| Compound | Space group | Theory | Formation energy with spin-orbit coupling [eV/atom] |
|---|---|---|---|
| Sr2ZnCo2Ge3Pd2Pt6 | P3m1 | ML-r2SCAN meta-GGA | -0.52 |
| AgCu<sub>5</sub>Co<sub>3</sub> | P6<sub>3</sub>/mcm | ML-r2SCAN meta-GGA | 0.15 |